Predictions of a model fitted to DFT for materials that may not exist

With ML-r2SCAN+rVV10, we obtain for W2C(010) grown on AgCd2GaS4(100) an interface dipole of -0.32 eV.

Calculations on tetragonal ScAuZn4 (I-4m2) with ML-DFT-r2SCAN yield a hyperbolic window width of 0.000 eV.

Calculations on monoclinic Ta5Cu10Ni4Pt6 (C2/m) with ML-DFT-r2SCAN yield a 700–1350 nm absorption cross section per volume of a sphere in water in the small-particle limit of 3.86 μm²/μm³.

With ML-r2SCAN + SOC, we obtain for cubic Ba2RhPaO6 (Fm-3m) a valence-band spin splitting of 0.00 meV.

With ML-r2SCAN+rVV10 and r2SCAN, we obtain for hexagonal Sn3MoO6 (P6322) a Frohlich constant for electrons of 3.28.

Calculations on tetragonal Pb2CaSi2O7 (P-421m) with ML-DFT-r2SCAN yield an energy separation to the next conduction band of 0.57 eV.

With ML-DFT-r2SCAN, we obtain for tetragonal Ru4Pt3 (101) (I4/mmm) a mean in-plane tensile surface stress of 2.89 N/m.

With ML-DFT-r2SCAN, we obtain for hexagonal TiV2Y6 (P6/mmm) a reflectance at 633 nm of 53.5 %.

Calculations on monoclinic LiNi3(PO4)(P2O7) (P21/c) with ML-r2SCAN+U yield a tensile modulus of 153 GPa.

Calculations on (C8H14O2)Br2 (P-4) with ML-r2SCAN+rVV10 yield a vibrational Helmholtz free energy at 1000 K of 37 meV/atom.

With ML-DFT-r2SCAN, we obtain for tetragonal Ta18Nb6Sb3PO4 (P4/nmm) an absorptive part ε2 of the complex permittivity for 633 nm light of 22.2.

Calculations on trigonal Ba2MgSn6 (P-3m1) with ML-DFT-r2SCAN yield a product of resistivity and mean free path of 21.3 ×10⁻¹⁶ Ω m².

With ML-DFT-r2SCAN, we obtain for hexagonal Sc3GeS2 (P6322) a mass density of 3.95 g cm⁻³.

With ML-DFT-r2SCAN, we obtain for trigonal Hf4Pb2C3 (01-14) (P-3m1) a mean in-plane tensile surface stress of 1.70 N/m.

Calculations on hexagonal potassium arsenide (K3As) (P63/mmc) with ML-r2SCAN+rVV10 yield a TD of 189 K.

With ML-r2SCAN shifted to the HSE06 gap, we obtain for orthorhombic AgAc4AuO8 (Cmmm) a threshold energy for direct absorption of 1 per micrometer of 3.23 eV.

With ML-DFT-r2SCAN, we obtain for rhombohedral ScV2HfTe6 (R3) a Fermi-level density of states g(EF) in the presence of SOC of 0.309 per eV per atom.

With ML-DFT-r2SCAN, we obtain for trigonal ordered Sr0.25Ca0.75Zn2 (P3m1) an ε2^inter(0.75 eV) of 58.

Calculations on orthorhombic NaCa7YZn2Ru (Amm2) with ML-DFT-r2SCAN yield a lowest plasmon energy ħω_pl of 9.3 eV.

Calculations on monoclinic Mg5VN5 (C2/m) with ML-r2SCAN+rVV10 yield a vt of 5.11 km/s.

With ML-DFT-r2SCAN, we obtain for rhombohedral Ba3Ni8Bi (R3m) an ε2^inter(1 eV) of 33.1.

Calculations on monoclinic Zn2MgFeGe4O12 (C2) with ML-r2SCAN+U and HSE06 yield an optical reflectivity at photon energies below Eg of 0.087.

With ML-r2SCAN and r2SCAN+rVV10, we obtain for rhombohedral MgAl2Te2O2 (R-3m) an optical reflectivity at photon energies below Eg of 0.157.

With ML-DFT-r2SCAN, we obtain for orthorhombic La4O3Br4 (Pmm2) an atomisation energy per atom of 5.70 eV/atom.